Machine-learning estimates, not calculations

| Crystal | Theory | Remark | Result |
|---|---|---|---|
| tetragonal CoSn2(101) deposited on hexagonal LiPd(10-10) | surrogate r²SCAN+rVV10 | - | work of separation (WoS) 2.4 J/m² |
| R-3m Pt2Te3(0001) on P-3m1 PtS2(0001) | surrogate r²SCAN+rVV10 | this method failed a lab check: work of separation | work of separation (WoS) 0.3 J/m² |
| fcc Pt(100) deposited on tetragonal BaWO4(101) | surrogate r²SCAN+rVV10 | this method failed a lab check: work of separation | work of separation (WoS) 0.6 J/m² |
| hexagonal TaB2(10-11) deposited on hexagonal LaCu2(0001) | surrogate r²SCAN+rVV10 | - | work of separation (WoS) 2.9 J/m² |
| β-Mo2N(001) deposited on orthorhombic Nb2C(100) | surrogate r²SCAN+rVV10 | - | work of separation (WoS) 3.9 J/m² |
| monoclinic Ga2O3(100) deposited on tetragonal AlInAs2(001) [zincblende (100)] | surrogate r²SCAN+rVV10 | - | work of separation (WoS) 0.6 J/m² |
| marcasite-type CuSe2(001) deposited on cubic PmPo(100) | surrogate r²SCAN+rVV10 | - | work of separation (WoS) 1.4 J/m² |
| CuZn(110) on Zr-ended ZrB2(0001) (aluminium diboride structure) | surrogate r²SCAN+rVV10 | this method has passed no lab check, and failed one on pairs that react | interfacial cleavage energy 3.7 J/m² |
| hexagonal TiB2(0001) deposited on rhombohedral Ba3Nb2O8(01-12) | surrogate r²SCAN+rVV10 | this method failed a lab check: work of separation | work of separation (WoS) 1.8 J/m² |
| tetragonal Ta2Si(101) deposited on hexagonal WB2(0001) | surrogate r²SCAN+rVV10 | - | work of separation (WoS) 5 J/m² |
| hexagonal Zr5Ge3(10-10) deposited on cubic AuZn(110) | surrogate r²SCAN+rVV10 | - | work of separation (WoS) 3.5 J/m² |
| orthorhombic AlTaO4(010) deposited on rhombohedral YOF(0001) | surrogate r²SCAN+rVV10 | - | work of separation (WoS) 1.3 J/m² |
| hexagonal TaB2(0001) deposited on rhombohedral B6As(10-11) | surrogate r²SCAN+rVV10 | this method failed a lab check: work of separation | work of separation (WoS) 4.1 J/m² |
| bcc Na(110) deposited on orthorhombic Sr3Sn2O7(100) | surrogate r²SCAN+rVV10 | this method failed a lab check: work of separation | work of separation (WoS) 0.5 J/m² |
| C15 NdMg2(100) deposited on B2 TiTc(100) | surrogate r²SCAN+rVV10 | - | work of separation (WoS) 3.6 J/m² |
| cubic C(110) deposited on monoclinic ScTaO4(110) | surrogate r²SCAN+rVV10 | - | work of separation (WoS) 1.1 J/m² |
| cubic FeRh(111) deposited on tetragonal MoO2(101) | surrogate r²SCAN+rVV10 | - | work of separation (WoS) 2.8 J/m² |
| cubic RuAl(111) deposited on cubic Ir(111) | surrogate r²SCAN+rVV10 | - | work of separation (WoS) 4.8 J/m² |
| rutile IrO2(110) deposited on orthorhombic FeAl3Si2(100) | surrogate r²SCAN+rVV10 | - | work of separation (WoS) 3.3 J/m² |
| fcc Pt(110) deposited on orthorhombic YGe3(010) | surrogate r²SCAN+rVV10 | - | work of separation (WoS) 5.1 J/m² |
| Fm-3m Rb2PbCl6(110) on R-3m LaSb5O12(10-14) | surrogate r²SCAN+rVV10 | - | work of separation (WoS) 0.4 J/m² |
| tetragonal VNi3(001) deposited on orthorhombic SrBi2Ta2O9(100) | surrogate r²SCAN+rVV10 | this method failed a lab check: work of separation | work of separation (WoS) 3.2 J/m² |
| hexagonal V2AlC(0001) deposited on cubic PtAl(100) | surrogate r²SCAN+rVV10 | - | work of separation (WoS) 4.3 J/m² |
| L12 HfIr3(111) deposited on hexagonal NbAu2(10-10) | surrogate r²SCAN+rVV10 | - | work of separation (WoS) 5.7 J/m² |
| orthorhombic NiSi(111) deposited on orthorhombic Ni2Ge(001) | surrogate r²SCAN+rVV10 | - | work of separation (WoS) 4.5 J/m² |
| V(110) on KTaO3(110) (cubic perovskite structure) | surrogate r²SCAN+rVV10 | this method failed a lab check: a work of adhesion's change between two substrates | interfacial cleavage energy 2.3 J/m² |
| rhombohedral MgTiO3(01-12) deposited on 4H SiC(11-20) | surrogate r²SCAN+rVV10 | - | work of separation (WoS) 3.1 J/m² |
| cubic Ta3Al2C(110) deposited on orthorhombic BaMgF4(010) | surrogate r²SCAN+rVV10 | this method failed a lab check: work of separation | work of separation (WoS) 0.8 J/m² |
| hexagonal BaAg5(0001) deposited on cubic Fe(100) | surrogate r²SCAN+rVV10 | - | work of separation (WoS) 2.1 J/m² |
| Cmcm TiSi2(001) on P63/mmc Pt2Si3(0001) | surrogate r²SCAN+rVV10 | - | work of separation (WoS) 2.7 J/m² |
| F-43m CdTe(100) on Fd-3m Ge(100) | surrogate r²SCAN+rVV10 | - | work of separation (WoS) 0.9 J/m² |
| Ce(111) on C(110) (diamond structure) | surrogate r²SCAN+rVV10 | this method failed its lab check | interfacial cleavage energy 4.5 J/m² |